# Neural-network predictions for real and hypothetical materials

[ML-r²SCAN+U] La2VAlO6 in P21/c: hole effective mass = 10.0 m0
[ML-hybrid DFT (HSE06)] Sr2Y2O5 in P-3m1: clamped-ion dielectric permittivity ε(∞) = 3.51
[ML-r²SCAN+rVV10] germanium (Ge) in P63/mmc, (10-12) facet: workfunction = 4.74 eV
[ML-DFT (r2SCAN)] CaTiCu2Bi2O8 in P-1: predicted VBM–CBM gap = 1.06 eV
[ML-hybrid DFT (HSE06)] CdSnF6 in R-3, Sn-site Sb (Sb_Sn) (remark: further charges may be stable): (+1/0) CTL above the VBM = 5.34 eV
[ML-r²SCAN+rVV10] Bi3AsSe3(11-2) surface in P21/m: ionization energy = 5.02 eV
[ML-r²SCAN with hybrid band edges] Zn0.6Tm0.4O1.2 on a 1L-MoS2 substrate (remark: a learned potential made the glass; this method failed a lab check; 4f levels left out): conduction band lineup (Zn0.6Tm0.4O1.2 measured from MoS2) = 1.69 eV
[ML-DFT (r2SCAN)] ruthenium (Ru) in P63/mmc, dilute Sn dopant: ΔH_sol (elemental solute reference) = 0.83 eV